# Output of a DFT surrogate (not calculations)

With ML-r2SCAN+rVV10, we obtain for Re(10-10) [P63/mmc] on BaNiO3(11-20) [P63/mmc] a shortest distance across of 1.89 Å.
Calculations on Ba2ZrO4(001) [I4/mmm] on Nd2O3(0001) [P-3m1] with ML-r2SCAN+rVV10 yield a shortest distance across of 2.47 Å.
With ML-r2SCAN+rVV10, we obtain for NbN(10-10) [P-6m2] on NbAs(001) [I41md] a shortest distance across of 2.10 Å.
With ML-r2SCAN+rVV10, we obtain for Nd2O2Se(0001) [P-3m1] on Mg(0001) [P63/mmc] a shortest distance across of 2.05 Å.
With ML-r2SCAN+rVV10, we obtain for MoO3(100) [Pnma] on ZnF2(100) [P42/mnm], lattice match 2 a shortest distance across of 2.45 Å.
With ML-r2SCAN+rVV10, we obtain for CaMg2Sb2(0001) [P-3m1] on GaP(110) [F-43m] a shortest distance across of 2.48 Å.
Calculations on P4/mmm CuAu(001) on R-3c Al2O3(0001) with ML-r2SCAN+rVV10 yield a shortest distance across of 2.16 Å.
Calculations on Ti4O5(001) [I4/m] on GeO2(100) [P42/mnm] with ML-r2SCAN+rVV10 yield a shortest distance across of 1.88 Å.
Calculations on P6222 TaGe2(10-11) on Pca21 CoAsS(010) with ML-r2SCAN+rVV10 yield a shortest distance across of 2.29 Å.
Calculations on Fm-3m NbC(100) on P63/mmc Nb2GaC(0001) with ML-r2SCAN+rVV10 yield a shortest distance across of 2.23 Å.
With ML-r2SCAN+rVV10, we obtain for P4/n SrBr2(001) on C2/c LaNbO4(110), fit 3 a shortest distance across of 2.41 Å.
With ML-r2SCAN+rVV10, we obtain for Al(111) [Fm-3m] on ZnO(10-10) [P63mc] a shortest distance across of 1.86 Å.
Calculations on AgI(100) [F-43m] on PtSn(10-10) [P63/mmc] with ML-r2SCAN+rVV10 yield a shortest distance across of 2.68 Å.
With ML-r2SCAN+rVV10, we obtain for MoSi2(101) [I4/mmm] on NdS(100) [Fm-3m] a shortest distance across of 2.81 Å.
Calculations on Mo3Te4(11-20) [R-3] on Bi(01-12) [R-3m] with ML-r2SCAN+rVV10 yield a shortest distance across of 2.96 Å.
Calculations on NbN(10-10) [P-6m2] on CuInS2(110) [I-42d] with ML-r2SCAN+rVV10 yield a shortest distance across of 2.09 Å.
Calculations on NaF(100) [Fm-3m] on Si3Ge(112) [P-4m2] [diamond structure (110)] with ML-r2SCAN+rVV10 yield a shortest distance across of 1.76 Å.
Calculations on Cmc21 BaMgF4(010) on P-4m2 InGaAs2(100) [zincblende (110)] with ML-r2SCAN+rVV10 yield a shortest distance across of 2.30 Å.
With ML-r2SCAN+rVV10, we obtain for ZnSe(110) [F-43m] on TcP3(100) [Pnma] a shortest distance across of 2.36 Å.
With ML-r2SCAN+rVV10, we obtain for LiF(100) [Fm-3m] on PaOBr3(10-1) [C2/m] a shortest distance across of 2.73 Å.
Calculations on TiN(100) [Fm-3m] on ZnSiAs2(100) [I-42d] with ML-r2SCAN+rVV10 yield a shortest distance across of 2.59 Å.
With ML-r2SCAN+rVV10, we obtain for Al4CO4(010) [Cmc21] on Ca3PN(110) [Pm-3m] a shortest distance across of 2.04 Å.
Calculations on Sr2ZnN2(001) [I4/mmm] on BaTe(100) [Fm-3m] with ML-r2SCAN+rVV10 yield a shortest distance across of 2.81 Å.
Calculations on R-3c Al2O3(0001) on Fd-3m C(110), fit 2 with ML-r2SCAN+rVV10 yield a shortest distance across of 2.27 Å.